Surrogate-model predictions

P63mc KSnAs(10-10) on P63/mmc LaSeF(10-10) was studied in estimated r2SCAN+rVV10, where its work of separation equals 0.48 J/m². Within estimated r2SCAN+rVV10, Co₂AlSi₂ (0001) (P3̄m1)/CdCl₂ (0001) (R3̄m) (remark: this method failed a lab check: work of separation) is found to have a work of separation of 0.26 J/m². Within estimated r2SCAN+rVV10, Ta₂C (0001) (P3̄m1)/CoSn₂ (110) (I4/mcm) is found to have a work of separation of 3.63 J/m². Within estimated r2SCAN+rVV10, P21212 As2SO6(001) on P212121 BaGeO3(001) is found to have a work of separation of 0.48 J/m². TaN (100) (Fm3̄m)/PtGe₂ (110) (Pnnm) was studied in estimated r2SCAN+rVV10, where its work of separation equals 1.61 J/m². Within estimated r2SCAN+rVV10, NbRh₃ (110) (Pm3̄m)/BaSiN₂ (010) (Cmce) (remark: this method failed a lab check: work of separation) is found to have a work of separation of 1.21 J/m². Within estimated r2SCAN+rVV10, KO (110) (Cmce)/GdNbO₄ (110) (C2/c) is found to have a work of separation of 1.43 J/m². CuAu (101) (P4/mmm)/Ru (101̄0) (P6₃/mmc) was studied in estimated r2SCAN+rVV10, where its work of separation equals 3.68 J/m². MoTe₂ (0001) (P6₃/mmc)/PbS (111) (Fm3̄m) was studied in estimated r2SCAN+rVV10, where its work of separation equals 0.27 J/m². Within estimated r2SCAN+rVV10, Pt (111) (Fm3̄m)/Ta₂Si (112) (I4/mcm) is found to have a work of separation of 5.11 J/m². Within estimated r2SCAN+rVV10, In (110) (I4/mmm)/LaBO₃ (101) (Pnma) (remark: this method failed a lab check: work of separation) is found to have a work of separation of 0.46 J/m². Within estimated r2SCAN+rVV10, Hf (0001) in contact with X1 oxyorthosilicate-type La₂SiO₅ (1̄01) (remark: this method failed a lab check: a work of adhesion's change between two substrates) is found to have a work of separation of 1.58 J/m². Within estimated r2SCAN+rVV10, Im-3m Ta(100) on C2/m Sr2Ru3O10(100) is found to have a work of separation of 3.98 J/m². Within estimated r2SCAN+rVV10, Pa-3 CuS2(100) on Pnma SrZrO3(101) (remark: this method failed a lab check: work of separation) is found to have a work of separation of 0.71 J/m². NbPd₃ (001) (I4/mmm)/Li₂Te (111) (Fm3̄m) was studied in estimated r2SCAN+rVV10 (remark: this method failed a lab check: work of separation), where its work of separation equals 1.19 J/m². Within estimated r2SCAN+rVV10, Tl₂O (0001) (R3̄m)/InN (0001)A (P6₃mc) is found to have a work of separation of 1.2 J/m². Hf₃Si₂ (100) (P4/mbm)/WC (101̄0) (P6̄m2) was studied in estimated r2SCAN+rVV10, where its work of separation equals 4.29 J/m². P63/m Nb3Se4(10-10) on Fm-3m Rb2PtCl6(110) was studied in estimated r2SCAN+rVV10 (remark: this method failed a lab check: work of separation), where its work of separation equals 1.05 J/m². Within estimated r2SCAN+rVV10, Pnma Pt2Ge3(100) on I4/mmm Ba2ZrO4(110) (remark: this method failed a lab check: work of separation) is found to have a work of separation of 1.24 J/m². Pd₃Sn (100) (Pm3̄m)/TiB₂ (101̄1) (P6/mmm) was studied in estimated r2SCAN+rVV10, where its work of separation equals 3.6 J/m². Within estimated r2SCAN+rVV10, P4/mmm CuAu(001) on I4/mmm TaNi2(112) is found to have a work of separation of 4.1 J/m². Ru₂B₃ (101̄2) (P6₃/mmc)/Bi₂O₃ (010) (P2₁/c) was studied in estimated r2SCAN+rVV10 (remark: this method failed a lab check: work of separation), where its work of separation equals 1.46 J/m². Within estimated r2SCAN+rVV10, P63/mmc BN(0001) on R-3 BiI3(0001) is found to have a work of separation of 0.22 J/m². Within estimated r2SCAN+rVV10, Mo(110) on CaF2(110) (fluorite structure) (remark: this method failed a lab check: a work of adhesion's change between two substrates) is found to have a work of separation of 0.66 J/m². RbN₃ (100) (I4/mcm)/HfO₂ (101) (P4₂/nmc) was studied in estimated r2SCAN+rVV10, where its work of separation equals 0.77 J/m². Ni₃Sn₄ (001) (C2/m)/ZrGe₂ (010) (Cmcm) was studied in estimated r2SCAN+rVV10, where its work of separation equals 2.3 J/m². Within estimated r2SCAN+rVV10, Ba₂Bi₂O₅ (100) (P2₁/c)/RbSmO₂ (101̄4) (R3̄m) is found to have a work of separation of 0.56 J/m². Within estimated r2SCAN+rVV10, R-3m KErS2(10-11) on Pna21 ZnCl2(110) is found to have a work of separation of 0.68 J/m². Within estimated r2SCAN+rVV10, AlO₂H (100) (Pnma)/Na₂HgO₂ (110) (I4/mmm) is found to have a work of separation of 0.55 J/m². Within estimated r2SCAN+rVV10, Pnma LaBO3(101) on P41212 SiO2(001) is found to have a work of separation of 2.3 J/m². Fm-3m Rh2P(111) on P63/mmc Pm(0001) was studied in estimated r2SCAN+rVV10, where its work of separation equals 3.23 J/m². TaC (100) (Fm3̄m)/HfO₂ (001) (P4₂/nmc) was studied in estimated r2SCAN+rVV10 (remark: this method failed a lab check: work of separation), where its work of separation equals 1.8 J/m².